Read every value below as a machine-learned estimate of what the stated method would give, not as a calculation or measurement. Some random noise has been added.

Our ML-HSE06 estimate of the binding energy (cost of moving the two defects far apart, all species neutral) for H at an interstitial site directly beside vanadium on the Si sublattice in HfSiO4 is 1.0 eV.
ML-HSE06 puts the binding energy (drop in energy from two distant neutral defects to one neutral pair) for one Sn atom in place of a host Hf atom and one B atom in an interstitial position in adjacent positions in the HfO2 (Pca21) lattice at about 0.8 eV.
Entry for the S_i defect with Ti substituting for Mo as its nearest neighbour in bulk 2H-MoS2: ML-HSE06 neutral-pair binding energy (positive when the pair is more stable than its separate neutral parts) = about 0.6 eV.
Turning to the Ag_i defect paired with Sb occupying one O site at nearest-neighbour distance in SnO (P4/nmm), the ML-HSE06 pair binding energy (neutral charge states, negative if unbound) amounts to about 0.5 eV.
In the ML-HSE06 description of an extra Ag atom between lattice sites as a nearest neighbour of Mn at an interstitial site in wurtzite GaN, the defect-pair binding energy (all species neutral, positive for attraction) is 1.3 eV.
The predicted binding energy (energy released when two neutral defects form a neutral pair) for rutile GeO2 containing the Ti_i defect and the C-on-O substitution as nearest neighbours, using ML-HSE06, is about 4.1 eV.
ML-HSE06 puts the pair binding strength (energy by which the neutral pair lies below its separate neutral constituents) for the Co_C substitutional defect with an interstitial vanadium atom as its nearest neighbour in C at 4.4 eV.
